Estimates only: a machine-learned model predicted what each named method would give, and no value below is a calculation or measurement. Some random noise has been added.

Turning to niobium at an interstitial site next to ruthenium at an interstitial site in diamond cubic elemental silicon, the surrogate HSE binding energy of the complex (neutral defects, positive = bound) amounts to about 0.93 eV.
Using surrogate HSE, we find that the interstitial trapping energy (energy before capture minus energy after, neutral charge states throughout) for a complex of one vacancy and three Ge on adjoining lattice sites in silicon-I with Hf at an interstitial site attached is about 3.4 eV.
What does surrogate HSE give for the pairing energy for neutral defects (positive = bound) of zinc at the silicon position neighboring interstitial scandium in zinc-blende SiGe (chemically ordered alloy)? 2.33 eV.
Estimated binding energy of the complex (energy cost of separating the pair) for neutral defects for the Ca–vacancy complex (Ca_Si–V_Ge) in zincblende SiGe (F-43m, #216, ordered alloy structure) (surrogate HSE): about 2.62 eV.
Checked the surrogate HSE sequential binding energy (energy with which the preformed neutral cluster holds one further neutral interstitial) for an interstitial H atom added to the PV cluster in germanium (Ge) and got 2.2 eV.
With exchange and correlation described by surrogate HSE, the E_bind (neutral pair from neutral constituents, positive means attraction) for Fe on Ge's site next to Nb on Ge's site in diamond-cubic Ge (Fd-3m) is about 2.1 eV.
Entry for a complex of lithium at an interstitial site and a substitutional iron impurity in diamond-cubic Ge: surrogate HSE complex binding energy for neutral defects (isolated defects minus complex) = 1.4 eV.
The surrogate HSE result for the binding energy (positive if they attract) (between neutral defects) of the (Cr_Si + Pt_Si) complex in zincblende SiGe (F-43m, ordered alloy) is 0.4 eV.
Evaluating the binding energy (positive if they attract) (between neutral defects) for interstitial Fe next to interstitial Sc in zinc-blende SiGe (F-43m, an ordered alloy) with surrogate HSE gives 1.7 eV.
The short answer is that the surrogate HSE interstitial trapping energy (energy before capture minus energy after, neutral charge states throughout) for the complex formed when the Ru_i defect joins a vacant site bordered by three Sn in substitutional positions in diamond-cubic Ge (Fd-3m) is 2.34 eV.
This section concerns a complex of the C interstitial and Si-site N in zinc-blende SiGe (modeled as an ordered alloy), whose binding energy (positive if they attract) (between neutral defects) in surrogate HSE is about 2.9 eV.
The predicted E<sub>bind</sub> (> 0 is attractive) for neutral pair from neutral constituents for the (Ba<sub>Ge</sub>–F<sub>Ge</sub>) defect complex in zinc-blende SiGe (long-range-ordered alloy), using surrogate HSE, is about 3.0 eV.
The predicted pair binding energy (neutral pair from neutral constituents, energy released on pairing) for a nearest-neighbor Co_Si–Br_Si pair in Si-I, using surrogate HSE, is about 2.5 eV.
